Estimated by a model fitted to DFT

At the surrogate HSE06 level, a complex of a Lu atom occupying a Hf lattice site and an Y atom occupying a Hf lattice site (Lu_Hf–Y_Hf) in o-HfO2 [Pca21] shows an association energy (isolated defects minus complex) for (Lu_Hf–Y_Hf)⁺² from Lu_Hf⁺¹ + Y_Hf⁺¹ of 0.7 eV.